ML-DFT-r2SCAN predicts that triclinic Li8HfZr2Ge4O18 (space group P-1, no. 2) has a predicted band gap of 4.8 eV.
ML-DFT-PBEsol predicts that the (010) surface of Ca4CoSn2Au (space group Imm2) has a work function of 2.5 eV.
ML-r2SCAN with HSE06 band edges gives Rh2P on SiGe(001) (remark: this method failed a lab check) an electron barrier of 0.7 eV.
ML-HSE06 + spin-orbit coupling predicts that the Ge/Al0.5Ga0.5As0.4375Sb0.5625 interface (substrate: GaAs(001)) (remark: this method failed a lab check) has an electron barrier from the first layer into the second of 0.1 eV.
ML-r2SCAN+rVV10 with HSE06 band edges predicts that a rhombohedral Bi2Te2Se(0001)/cubic GaN(100) stack has a valence offset (film less substrate) of 1.2 eV.
ML-r2SCAN+rVV10 predicts that Cs4Rb3TlI8 (space group P1) has a predicted band gap of 3.9 eV.
ML-DFT-PBEsol gives Fr3ScNb2O8 (space group P-3m1) a static dielectric constant of 15.
ML-GW (G0W0@r2SCAN) gives orthorhombic Sr3AlGa intermetallic (space group Pbcm, no. 57) a predicted band gap of 0.4 eV.